According to ML-r²SCAN, Mn₂Mg₃Pd₂Zn (P-4m2) has a real part of the dielectric function at 633 nm of -7.
At the ML-r²SCAN level, NiPd₁₆N (P4/mmm) shows a real part of the dielectric function at 633 nm of -15.
According to ML-r²SCAN, Mn₃Ru₄ (Immm) has a real part of the dielectric function at 633 nm of -1.
According to ML-r²SCAN+rVV10, CaYIn₂P₄ (P-62m) has a real part of the dielectric function at 633 nm of 9.
According to ML-r²SCAN, Mg₉Sc₆Ga₃Au₂O₄ (Cm) has a real part of the dielectric function at 633 nm of 0.
According to ML-r²SCAN, Ca₄La₂Si₂₁ (R-3m) has a real part of the dielectric function at 633 nm of 9.
At the ML-r²SCAN level, BaY5 (Cm) shows a real part of the dielectric function at 633 nm of -1.
According to ML-r²SCAN, Y₃NiSe₂In₃ (P-62m) has a real part of the dielectric function at 633 nm of 4.
According to ML-r²SCAN, Ca₃Cu₂Ni₃Ge₅ (Ima2) has a real part of the dielectric function at 633 nm of -3.
At the ML-r²SCAN level, TiNi₂AgRu₄ (P4/mmm) shows a real part of the dielectric function at 633 nm of -15.
At the ML-r²SCAN level, Nb₂S (Pbcm) shows a real part of the dielectric function at 633 nm of 4.
According to ML-r²SCAN, Y2NbRu5H2 (P4/mbm) has a real part of the dielectric function at 633 nm of 9.
At the ML-r²SCAN level, YLa2Ag2Al7 (R-3m) shows a real part of the dielectric function at 633 nm of -2.
According to ML-r²SCAN, CrNiPt₆ (P4/mmm) has a real part of the dielectric function at 633 nm of -15.
At the ML-r²SCAN level, Sc3Ta9Ga2FeRu3 (Cmmm) shows a real part of the dielectric function at 633 nm of 2.
According to ML-r²SCAN, Mg₄TcInGa₂ (R-3m) has a real part of the dielectric function at 633 nm of -1.